NbNiTeSe (Pmna) was studied in ML-r²SCAN+rVV10, where its plasma frequency equals 2.11 eV.
Zr5ZnCrFe2Ni6 (P3m1) was studied in ML-r2SCAN, where its plasma frequency equals 1.80 eV.
IrCu2Ga7 (P4/mnc) was studied in ML-r2SCAN, where its plasma frequency equals 3.60 eV.
Within ML-r2SCAN, V2RhPd2Au (Pmc21) is found to have a plasma frequency of 2.30 eV.
Within ML-r²SCAN+rVV10, Tl8CuGe2Te13 (Cmcm) is found to have a plasma frequency of 1.81 eV.
Within ML-r2SCAN, SrPdPt4 (F-43m) is found to have a plasma frequency of 4.60 eV.
Within ML-r2SCAN, Y2NiRh4P3 (P-4m2) is found to have a plasma frequency of 2.65 eV.
Mg8Ir2Ag (Cm) was studied in ML-r2SCAN, where its plasma frequency equals 4.39 eV.
Within ML-r2SCAN, Ca6Ni2Ga (Immm) is found to have a plasma frequency of 2.15 eV.
LaNiFe3 (Pnma) was studied in ML-r2SCAN, where its plasma frequency equals 2.48 eV.
Within ML-r2SCAN, Nb2CrMn5B2 (P4/mbm) is found to have a plasma frequency of 2.72 eV.
ordered ZnRh2In0.5Ga0.5 (P4/mmm) was studied in ML-r2SCAN, where its plasma frequency equals 5.67 eV.
Within ML-r²SCAN+U, Sr2Cr2Ir2Se9O3 (R-3m) is found to have a plasma frequency of 1.35 eV.
Within ML-r2SCAN, MgZr3In10Rh8 (R-3m) is found to have a plasma frequency of 3.19 eV.
ScZrMg6 (Pmm2) was studied in ML-r2SCAN, where its plasma frequency equals 3.16 eV.
Within ML-r2SCAN, Y2Hf4Si2Ni2S9 (Pm) is found to have a plasma energy in r2SCAN of 1.08 eV.